Machine-learning estimates, not calculations

estimated HSE06 run on monoclinic HfO2, complex of one I atom in place of a host O atom and one Ta atom in place of a host Hf atom at nearest-neighbour separation finished: stabilization energy of the pair in I_O(+1) + Ta_Hf(+1) → I_O–Ta_Hf(+2) = -0.03 eV
surrogate HSE06 run on hexagonal GaN, Co_i defect immediately neighbouring As on the N sublattice (remark: shallow levels aren't counted) finished: (+3/+2) level measured from the valence band maximum = 0.44 eV
surrogate HSE06 run on ZB GaAs, Te on As's site next to interstitial Cu finished: binding energy when E_F lies at the valence band's top = -0.26 eV
ML-predicted HSE06 run on 4H-SiC, P on the Si sublattice and a single Te atom replacing Si side by side finished: binding energy for all-neutral constituents = 0.4 eV
ML-HSE06 run on α-Al2O3, Li_Al substitutional defect and the Li-on-Al substitution side by side finished: Fermi-level-dependent binding energy at mid-gap = -1.89 eV
ML-HSE06 run on wurtzite ZnO, Ge on Zn's site next to a vacancy of O finished: reaction energy gain for Ge_Zn(+2) + v_O(0) → Ge_Zn–v_O(+2) = 0.43 eV
ML-r2SCAN run on ZrO2 in P42/nmc, migration of interstitial N, tetragonal, charge -1 finished: hopping barrier for long-range diffusion = 1.24 eV
ML-predicted HSE06 run on hexagonal La2O3 in P-3m1, Be on La's site next to Li on La's site (remark: shallow levels aren't counted) finished: (0/-1) level measured from the valence band maximum = 1.3 eV
ML-estimated HSE06 run on diamond cubic Si in Fd-3m, Cl_i defect in the first coordination shell of interstitial Mn (remark: shallow levels aren't counted) finished: transition level above valence band (+1/0) = 0.75 eV
ML-predicted HSE06 run on monoclinic Ga2O3, Sr on the Ga sublattice with an interstitial Cr atom as its nearest neighbour finished: binding energy (Fermi level at mid-gap) = 1.05 eV
ML-estimated HSE06 run on zinc-blende SiGe, C on Si's site next to interstitial Li, an ordered alloy finished: binding energy (positive if they attract) (between neutral defects) = -0.06 eV
ML-HSE06 run on diamond-cubic Ge, 1NN complex of Nb at a site normally held by Ge with the Sb-on-Ge substitution finished: binding energy (positive if they attract) (Fermi level at mid-gap) = -0.03 eV